## SiO2 (Ibam), P on Si's site
ML-r2SCAN+rVV10 with HSE06 band edges results
remark: further charges may be stable
transition level above valence band (+1/0): 5.8 eV

## Sr4Bi2O (I4mm), La on Sr's site
ML-r2SCAN+rVV10 with HSE06 band edges results
remark: further charges may be stable
transition level above valence band (+1/0): 1.4 eV

## strontium fluorosilicate (Cmme), fluorine vacancy defect
ML-DD-RSH-CAM results
remark: further charges may be stable
transition level above valence band (+1/0): 9.0 eV

## K3Rb3Ca4Np2O12 (P-3m1), O vacancy
ML-r2SCAN with HSE06 band edges results
remark: further charges may be stable
transition level above valence band (+1/0): 2.4 eV

## cesium lanthanum selenide CsLaSe2 (R-3m), arsenic on the selenium site
ML-r2SCAN with HSE06 band edges results
remark: further charges may be stable
transition level above valence band (+1/0): 0.8 eV

## TiGe2O6 (C2/c), niobium on the titanium site
ML-HSE06 results
remark: further charges may be stable
transition level above valence band (+1/0): 4.2 eV

## lanthanum copper sulfide LaCuS2 (P21/c), chlorine on the sulfur site
ML-r2SCAN with HSE06 band edges results
remark: further charges may be stable
transition level above valence band (+1/0): 2.2 eV

## indium germanate (Fd-3m), carbon on the oxygen site
ML-HSE06 results
remark: further charges may be stable
transition level above valence band (+1/0): 2.6 eV